Approximate values from a learned model for real and hypothetical materials (not simulated directly)

Q: What does ML-r2SCAN+U+rVV10 give for Ba4Mn3O10 (barium manganese oxide) [Cmce]?
A: The incompressibility is 111 GPa.

Task: estimate the ML-r2SCAN result for the (001) surface of FeCoIr6 [P4/mmm].
Answer: work function 4.85 eV

Task: estimate the ML-HSE06 result for KAsO3 [P21/c].
Answer: estimated band-gap energy 5.46 eV

Q: What does ML-r2SCAN give for a (101) slab of CaBi2PuO8 (calcium bismuth plutonium oxide) [Cmmm]?
A: The work function is 5.57 eV.